TiTe2/SnS monolayer by ML-r2SCAN+rVV10 -> unrelaxed work of adhesion 0.33 J/m2
Ca-Ir-Ga compound CaIrGa4 (Pmma) by ML-r2SCAN -> plasma frequency 3.80 eV
gallium oxide (Ga2O3) (R-3c), magnesium replacing gallium by ML-r2SCAN with HSE06 band edges (remark: further charges may be stable) -> (0/−) CTL above the VBM 1.01 eV
ordered Ca0.2Ba0.8O (I-4) by ML-r2SCAN+rVV10 -> r2SCAN-BTE orientationally averaged lattice thermal conductivity at 300 K in the isotopically pure limit 2.26 W/mK
Gd11Lu5O24 (C2), Gd and Lu on each other's sites, charge: 0 by ML-r2SCAN -> close anti-site pair energy -0.05 eV
lanthanum gallium arsenide (LaGaAs2) (Cmc21) by ML-HSE06 -> high-frequency relative permittivity 13.5
platinum thorium telluride (PtThTe) (P4/nmm) by ML-HSE06 -> estimated band gap 0.00 eV
AlSb/Al0.5625Ga0.4375Sb on In0.25Al0.75Sb(001) by ML-HSE06 with spin–orbit coupling (remark: this method failed a lab check) -> conduction band offset (Al0.5625Ga0.4375Sb relative to AlSb) -0.14 eV